ML estimates for real and hypothetical materials:

Compound  Symmetry  System  Theory  Remark  Result
Ba3Yb2MoO9  P-3m1  substitutional F on the Yb site  an ML model of the study of a defect (r²SCAN, against HSE06's band edges)  further charges may be stable  mid-gap defect formation energy in the most favourable chemical-potential limit 2.34 eV
Rb3Sc4U3As2S9  R-3  -  ML-HSE06  -  estimated band gap 0.27 eV
NaSc3Zn9Ga3Co8  Cmme  -  ML-r²SCAN  -  electron-phonon resistivity at 300 K 38.4 μΩ-cm
Lu3Cu3ZnSi2  Cmc21  (001) surface  ML-r²SCAN  -  surface energy 1.63 J/m2
ordered Hf0.5Ti2.5N2  C2/m  -  ML-HSE06  -  estimated band gap 0.00 eV
C14H23IrOSi  P-1  -  ML-r²SCAN+rVV10  -  hole effective mass 14.2 m₀
Ca12HfGa2As2S12  P-1  -  ML-r²SCAN, without spin-orbit coupling, averaged at 300 K, over all directions  -  direction-averaged hole mass 1.23 m₀
CaPb3/β-Ga2O3 (100) contact  -  -  ML-r²SCAN  -  γ_int -1.60 J/m2
a-Hf0.9Sc0.1O1.95 on top of 4H-SiC  -  -  ML-r²SCAN with hybrid band edges  a learned potential made the glass; this method failed a lab check  conduction band offset ΔEc (positive if lower in 4H-SiC) 0.86 eV
BaNb2Co3F17  C2/c  -  ML-r²SCAN+U  without LO-TO splitting  maximum zone-center phonon frequency (no LO-TO splitting) 673 1/cm
Hf4Al3  P6/mmm  Al and Hf on each other's sites, charge: 0  ML-r²SCAN  -  antisite pair formation energy (nearby sites) 2.80 eV
Pb (111)/CaWO4 (112) stack  -  -  ML-r²SCAN+rVV10  this method failed a lab check  work of separation W_sep 0.34 J/m2
melt-quenched amorphous Si0.47Nb0.34Al0.19O1.24N0.557  -  -  ML-r²SCAN  a learned potential made the glass  static relative permittivity εr 11.1
LiNiCl3  C2/c  -  ML-r²SCAN+U and HSE06  -  electronic dielectric constant 3.18
KY2AsTe2  P-3m1  Ca on K's site  an ML model of the study of a defect (r²SCAN, against HSE06's band edges)  further charges may be stable  mid-gap defect formation energy in the most favourable chemical-potential limit -0.36 eV
TeSn3  Pm-3m  -  ML-PBEsol  -  electron-phonon resistivity at 300 K 23.9 μΩ-cm